At the ML-HSE06 level, Ag3TiF9 in Cc shows a predicted VBM–CBM gap of 1.2 eV. At the ML-HSE06 level, C5H10BrN3O in No. 2 shows a predicted VBM–CBM gap of 4.8 eV. At the ML-HSE06 level, AgGaSSe in No. 4 shows a predicted VBM–CBM gap of 1.9 eV. According to ML-HSE06, YCo4In in No. 216 has a predicted VBM–CBM gap of 0.0 eV. According to ML-HSE06, VReSi4 in P6422 has a predicted VBM–CBM gap of 0.7 eV. According to ML-HSE06, AlSb7O19 in C2/m has a predicted VBM–CBM gap of 2.7 eV. At the ML-HSE06 level, Ba3La3Ti6Fe5O28 in No. 26 shows a predicted VBM–CBM gap of 0.1 eV. According to ML-HSE06, Ba4Sr7CaAs8 in No. 71 has a predicted VBM–CBM gap of 1.3 eV. At the ML-HSE06 level, Ca2Mo3O8 in C2/c shows a predicted VBM–CBM gap of 1.9 eV. According to ML-HSE06, Co6CuNi6Pd in No. 51 has a predicted VBM–CBM gap of 0.0 eV. At the ML-HSE06 level, Rh3MoBa4 in No. 215 shows a predicted VBM–CBM gap of 0.0 eV. According to ML-HSE06, apatite-type Pb5(PO4)3I has a predicted VBM–CBM gap of 3.8 eV. At the ML-G0W0 with spin-orbit coupling level, Ag2Lu4O11 in No. 167 shows a predicted VBM–CBM gap of 2.5 eV. According to ML-HSE06, Cs3Al2GaS6 in P31m has a predicted VBM–CBM gap of 3.5 eV. At the ML-G0W0 with spin-orbit coupling level, SmGeO in No. 166 (remark: 4f levels left out) shows a predicted VBM–CBM gap of 1.2 eV. At the ML-HSE06 level, YMg6CrNi2GeO13 in No. 2 shows a predicted VBM–CBM gap of 4.3 eV. At the ML-HSE06 level, GaCo(PO4)(OH) in No. 2 shows a predicted VBM–CBM gap of 4.6 eV. At the ML-GW (G0W0 from r²SCAN) level, MgF2 in No. 225 shows a predicted VBM–CBM gap of 11.2 eV. According to ML-HSE06, LiV4O10 in No. 6 has a predicted VBM–CBM gap of 1.4 eV. According to ML-HSE06, Gd2AgSi3 in No. 70 has a predicted VBM–CBM gap of 0.0 eV. According to ML-HSE06, Nb4InC2S in No. 187 has a predicted VBM–CBM gap of 0.0 eV. At the ML-HSE06 level, Mn2Sc2S5 in No. 20 shows a predicted VBM–CBM gap of 2.1 eV. According to ML-HSE06, KCa2MnO4(OH)4 in No. 2 has a predicted VBM–CBM gap of 2.6 eV. At the ML-HSE06 level, BaNb2MoO6 in No. 63 shows a predicted VBM–CBM gap of 2.0 eV.